{"compound": "amorphous Hf0.6Nb0.4O1.6N0.4 on 4H-SiC", "method": "ML-r2SCAN with hybrid band edges", "remark": "a learned potential made the glass; this method failed a lab check", "conduction band offset (Hf0.6Nb0.4O1.6N0.4 relative to 4H-SiC) [eV]": -0.4}
{"compound": "Pt9SiP20", "space_group": "P21/c", "system": "(110) surface", "method": "ML-r2SCAN+rVV10", "γ_surf [J/m2]": 1.8}
{"compound": "ZnCrPa2O8", "space_group": "C2/m", "system": "Zn on Cr's site", "method": "ML-r2SCAN+rVV10 with HSE06 band edges", "remark": "further charges may be stable", "(0/-1) level relative to the valence band maximum [eV]": 0.7}
{"compound": "MgSrB2O5", "space_group": "Pbca", "system": "point defect N_O", "method": "ML-r2SCAN with HSE06 band edges", "remark": "further charges may be stable", "(0/-1) level relative to the valence band maximum [eV]": 2.7}
{"compound": "amorphous Fe4Se76Te20", "method": "ML-r2SCAN+rVV10", "remark": "a learned potential made the glass", "formation energy per atom (E_form) [eV/atom]": 0.1}
{"compound": "film of Au(001) on NbSi2(0001)", "method": "ML-r2SCAN+rVV10", "remark": "this method failed a lab check", "interfacial work of separation [J/m2]": 2.8}
{"compound": "InSbO4", "space_group": "P2_1/c", "system": "point defect In_Sb", "method": "ML-DD-RSH-CAM", "remark": "further charges may be stable", "(0/-1) level relative to the valence band maximum [eV]": 1.6}
{"compound": "Hf5ScN3", "space_group": "C2/m", "system": "point defect Vac_N^{×}, N-rich growth conditions", "method": "ML-r²SCAN", "formation energy [eV]": 4.3}
{"compound": "face-centered cubic Sr", "system": "Co in dilute solid solution", "method": "ML-r²SCAN", "ΔH_sol (elemental solute reference) [eV]": 1.4}
{"compound": "Ti3Ga on GaN(000-1)", "method": "ML-r2SCAN with HSE06 band edges", "remark": "this method failed a lab check", "electron Schottky barrier [eV]": 0.3}
{"compound": "Si(110) contacted by SrVO3", "method": "ML-r²SCAN", "interfacial energy [J/m2]": -2.4}
{"compound": "Fe4Zr5Th4Ge9(100) slab", "space_group": "I4/mmm", "method": "ML-RPBE", "DFT (RPBE) adsorption energy for H* [eV]": -0.9}
{"compound": "AlNa5KAs3(1-10) slab", "space_group": "P-1", "system": "from the bulk band edges", "method": "ML-r²SCAN", "valence band maximum below the vacuum level [eV]": 2.6}
{"compound": "Hf2Y2O7/InAlAs2", "method": "ML-r2SCAN with hybrid band edges", "remark": "a learned potential made the glass; this method failed a lab check", "conduction band offset (Hf2Y2O7 relative to InAlAs2) [eV]": 1.9}
{"compound": "amorphous ScTaO4 on InP", "method": "ML-r2SCAN with hybrid band edges", "remark": "a learned potential made the glass; this method failed a lab check", "conduction band offset (ScTaO4 relative to InP) [eV]": 2.3}
{"compound": "Co5Nb4Ti15Sb8", "space_group": "R3m", "method": "ML-r²SCAN", "B_0 [GPa]": 143}
{"compound": "Er3O2F5(102) slab", "space_group": "Pnma", "method": "ML-r²SCAN", "remark": "4f levels left out", "valence band maximum below the vacuum level [eV]": 6.9}
{"compound": "B20H20I2P8", "space_group": "Pccn", "method": "ML-r2SCAN+rVV10", "electron effective mass m* [m_0]": 2.7}
{"compound": "MoSrON2", "space_group": "Pmc2_1", "method": "ML-r²SCAN", "static ε_r": 32}
{"compound": "KSb3O4Br2", "space_group": "Amm2", "method": "ML-r²SCAN", "hole effective mass [m_0]": 1.3}
{"compound": "Y3Cl7", "space_group": "Pna2_1", "method": "ML-r2SCAN+rVV10", "electron effective mass m* [m_0]": 3}
{"compound": "Sc6Sb5S", "space_group": "C2/m", "system": "(111) surface", "method": "an ML model of the study of adsorption in HSE06+D4 (starting from r2SCAN+rVV10's structures)", "hydrogen adsorption energy E_ads at the HSE06-D4 level [eV]": 0.2}
{"compound": "La3Os3O11", "space_group": "P4/n", "system": "Os and La on each other's sites, charge: 0", "method": "ML-r²SCAN", "E_f (close antisite pair) [eV]": 4.3}
{"compound": "CuLa3O6", "space_group": "Cmc2_1", "method": "ML-r²SCAN", "electron effective mass m* [m_0]": 11}